compound  space group  case  method  remark  result
Si0.31Sb0.13Te0.18Se0.38 glass  -  -  ML-r2SCAN+D3  a learned potential made the glass  energy of formation (E_form) -0.19 eV/atom
Mn  P4132  dilute Ga solute  ML-r²SCAN  -  solution energy E_sol (elemental solute reference) -0.62 eV
LaCoMoO6  P6322  -  ML-r2SCAN, quasi-harmonic to first order  -  average linear CTE at room temperature (r2SCAN) 5.3 10⁻⁶/K
Si0.51Ta0.49O2.245 glass  -  -  ML-r2SCAN with HSE06's shift  a learned potential made the glass; this method failed a lab check  predicted optical band gap Eg from the Tauc plot 5.09 eV
Nb2TeO8  P21/c  (100) surface  ML-r²SCAN  -  ionization energy 8.17 eV
monolayer SnO on TiC(100)  -  -  ML-r2SCAN+rVV10 with HSE06 band edges  this method failed a lab check  electron injection barrier 1.59 eV
Fm-3m NbN(100) on I4/mmm Ca4Sb2O(001)  -  -  ML-r2SCAN+rVV10 with HSE06 band edges  this method failed a lab check  electron injection barrier 0.33 eV
CaMg5ZrZn4Ga2  I-4m2  -  ML-r²SCAN  -  B0 60 GPa
niobium(110)–tantalum pentoxide (100) interface  -  -  ML-r2SCAN+rVV10 with HSE06 band edges  -  electron injection barrier 0.85 eV
CaGa4S7  Pmn21  Ca vacancy, growth conditions most conducive to defect formation  ML-r2SCAN with HSE06 band edges  further charges may be stable  defect formation energy E^f for a mid-gap Fermi level 0.49 eV
ordered Al2.5Ga2.5Sb3Se3(100) slab  Pmm2  -  ML-r2SCAN+rVV10  -  surface formation energy 0.64 J/m^2
Os7TcSi2  P4/mmm  -  ML-r²SCAN  -  B0 342 GPa
C11H24INO2  P-1  -  ML-r2SCAN+rVV10  -  effective mass of electrons 3.5 m0
amorphous Si48Al36Mg16 oxide  -  -  ML-HSE06  a learned potential made the glass  predicted band gap including tail states 5.53 eV
Mn2TeO  P4mm  temperature: 300 K  ML-r2SCAN+rVV10  -  isotopically pure lattice thermal conductivity 3.4 W m⁻¹ K⁻¹
BaGa2Sb2  Pnma  -  ML-r2SCAN+rVV10  -  formation energy from the elements -0.63 eV/atom
V13Si3NSe9(0001) slab  R3  -  ML-RPBE  -  RPBE ΔE_ads(*N) -0.21 eV
RbZnSbTe3  Cmcm  -  ML-r2SCAN+rVV10  -  B0 24.7 GPa
junction between Cd0.875Hg0.125Te and Mg0.375Cd0.625Te on InSb(001)  -  -  ML-HSE06 with spin–orbit coupling  this method failed a lab check  VBM of Hg0.125Cd0.875Te relative to Cd0.625Mg0.375Te 0.29 eV
PbHfO3/NaNbO3 on Ba0.5Ca0.5Zr0.25Hf0.75O3(001)  -  -  an ML model of a dielectric-dependent hybrid with spin–orbit coupling  this method failed a lab check  CBM of NaNbO3 relative to PbHfO3 -0.95 eV
NaAlHf2O6  C2/c  -  ML-r²SCAN  -  low-frequency dielectric constant 11.2
junction between lead titanate and YLuO3 on SrTiO3(001)  -  -  an ML model of a dielectric-dependent hybrid with spin–orbit coupling  this method failed a lab check  VBM of PbTiO3 relative to YLuO3 0.69 eV
matlockite-type CeOBr  -  -  ML-r2SCAN+rVV10  -  effective mass of electrons 2.26 m0
FeCo6Ga3  P21/m  -  ML-r2SCAN, quasi-harmonic to first order  -  average linear CTE at room temperature (r2SCAN) 11.0 10⁻⁶/K
kesterite Ag2ZnSiSe4  -  Bi incorporated on the Zn sublattice  ML-HSE06  further charges may be stable  (+1/0) defect level above the top of the valence band 1.40 eV
junction between potassium niobate and Ba0.5Sr0.5Hf0.75Ti0.25O3 on LaScO3(001)  -  -  an ML model of a dielectric-dependent hybrid with spin–orbit coupling  this method failed a lab check  CBM of Ba0.5Sr0.5Hf0.75Ti0.25O3 relative to KNbO3 1.47 eV
cadmium sulfide (000-1) with a Ti2AlN overlayer  -  -  ML-r2SCAN with HSE06 band edges  this method failed a lab check  electron injection barrier 0.17 eV
Hf0.72Ta0.21Si0.07O2.105 glass  -  -  ML-r²SCAN  a learned potential made the glass  static relative permittivity εr 17.6
indium(001) on top of Ba2ZnO3(001)  -  -  ML-r2SCAN+rVV10 with HSE06 band edges  this method failed a lab check  electron injection barrier 1.29 eV
Ru alloyed with Bi (T = 850 K)  -  -  ML-r²SCAN  -  Gibbs energy of GB segregation -1.02 eV
Cs3Hg2F7  I4/mmm  -  ML-r²SCAN  -  effective mass of electrons 0.56 m0
MgTaN2  I41/amd  neutral Mg vacancy, Mg-rich regime  ML-r²SCAN  -  E_form 1.55 eV